# Estimates from a network trained on simulations (not first-principles results)

Calculations on the (001) surface of Ag3Ru(PO4)2 [C2/m] (from the bulk band edges) with ML-HSE06 yield an electron affinity of 3.87 eV.
Calculations on Cr_Li in CI6Li2O18 [P3, trigonal] with ML-HSE06 (remark: further charges may be stable) yield a transition level below conduction band (+1/0) of 1.04 eV.